Rough figures, taken from calculations and perturbed at random

Task: estimate the approximate HSE06 result for the (N_O–Y_Hf) defect complex in baddeleyite-type hafnia.
Answer: Ec − ε(3+/4+) 4.91 eV

Q: What does approximate HSE06 give for F on O's site next to Y on Hf's site in HfZrO4 (Pc) (an ordered alloy)?
A: The ε(2-/0) − Ev is 5.52 eV.